{"formula": "cubic MgAg(100)/cubic Si(100) interface, coincidence cell 3", "xc": "ML-r2SCAN+rVV10 with HSE06 band edges", "remark": "this method failed a lab check", "n-type barrier height [eV]": 0.5}